Learned estimates of DFT results for materials that may not exist:

1. scandium silicon oxide glass (Si/(Sc+Si) = 0.4): ML-r²SCAN (remark: a learned potential made the glass) formation energy -3.3 eV/atom
2. ScGa3 (2 2 1) [Pm-3m]: ML-r²SCAN work function 4.1 eV
3. Sc2Nb [P-3m1]: ML-r²SCAN bulk modulus 77 GPa
4. hafnium niobium zirconium oxide glass (Nb/(Hf+Nb+Zr) = 0.28, Zr/(Hf+Nb+Zr) = 0.22): ML-r2SCAN+rVV10 (remark: a learned potential made the glass) Young's modulus 125 GPa